Estimates, from a fitted model

Columns: ML-estimated enthalpy of formation [eV/atom]; ML-estimated mean atomic volume [Å³ per atom]
USi2Co: -0.58 15.87
UWO6: -2.66 16.19
KPuCs2Cl6: -2.38 35.5
PuO: -3.01 15.12
Ba3UO6: -3.34 18.19
Cu2GeU: -0.30 16.57
UCd: 0.01 24.3
Cs2RbPuCl6: -2.37 36.9
Cs4Tm2U2SO10: -3.07 19.28
PuMgCr3In3O12: -2.46 11.54
CdPuO3: -2.61 13.89
O4CaU (Pbcm): -3.43 13.67
U4.96Ba0.04Ir3: -0.49 21.2
BaCaU3H6O14: -2.52 12.70
K4URuS7: -1.33 26.9